Cd(101̄0) contact to HfS₂ monolayer by ML-r2SCAN+rVV10 with HSE06 band edges (remark: this method failed a lab check) → n-type barrier height 0.25 eV
monolayer SnS on TiS2 by ML-r2SCAN+rVV10 with HSE06 band edges (remark: this method failed a lab check) → n-type barrier height 1.89 eV
RuO₂(110) contact to MoSi₂N₄ monolayer by ML-r2SCAN+rVV10 with HSE06 band edges (remark: this method failed a lab check) → n-type barrier height 1.49 eV
monolayer BiOI on PdBi2 by ML-r2SCAN+rVV10 with HSE06 band edges (remark: this method failed a lab check) → n-type barrier height -0.48 eV
monolayer SnO on Au(110) by ML-r2SCAN+rVV10 with HSE06 band edges (remark: this method failed a lab check) → n-type barrier height 1.60 eV
Al(110) contact to SnO monolayer by ML-r2SCAN+rVV10 with HSE06 band edges (remark: this method failed a lab check) → n-type barrier height 1.63 eV
Rh(110) contact to SnO monolayer by ML-r2SCAN+rVV10 with HSE06 band edges (remark: this method failed a lab check) → n-type barrier height 2.12 eV
monolayer ZrS2 on PdBi2 by ML-r2SCAN+rVV10 with HSE06 band edges (remark: this method failed a lab check) → n-type barrier height 0.28 eV